At the ML-r2SCAN+rVV10 level, Na2NiCl4 (space group Pmmm) shows a hole density of states mass of 5 m_e.